Estimates, from a fitted model

For each compound: ML-estimated static dielectric constant; ML-estimated band gap [eV]
tetragonal Ba2TbNbCe0.018Se0.15O5.89 (I4/m, No. 87): 40.7, 3.24
Cs3VO4: 8.4, 4.05
SmPdPS6: 11.9, 1.73
Sr3V3ClO10: 9.4, 3.02
H6PbCN2Cl2O10: 8.4, 4.17
P21/c Li2B8Se13: 7.4, 2.63
SrMn2PbO6: 46.9, 1.51
Na2Zr2O5: 17.6, 5.02
BeAlGeO4(OH): 7.1, 6.38
Ga2Cs3Cl3O15: 5.8, 6.67
Sr2MnCrO6: 24.7, 0.93
Na0.03Ag0.97F: 9.6, 2.98
Sr2ZnSi2Se7: 9.6, 3.07
Cd0.6Mg0.4O: 14.9, 3.28
Sr2TbPO6: 15.0, 5.84
Ga0.97Sb1.03Se0.3: 17.8, 0.71
Sb2SiZn: 14.1, 1.18
YbCl0.4Br0.6O: 10.8, 3.50
Bi3NI2O11: 22.2, 3.24
Ba2Mn0.9Zn0.1WS6: 16.1, 1.67
Li3InP2: 13.6, 1.84
DyAl3Cu3Se6S: 10.6, 2.10
Ba2Ce0.018Ho0.94Tm0.06NbO6.04: 39.6, 3.78
SrLi2HfAs2O7: 13.3, 4.25